Within ML-DFT (r2SCAN), Sr2NSn2 (#149) is found to have an estimated energy gap including spin-orbit interaction of 0.0 eV.
Zn10Bi4O3 (I4/mmm) was studied in ML-r2SCAN+rVV10, where its specific heat capacity at constant volume cV (T = 298 K) equals 0.26 J/(g K).